monoclinic RbAgZrSe2S in P21/m by ML-r2SCAN -> r2SCAN gap without SOC 0.67 eV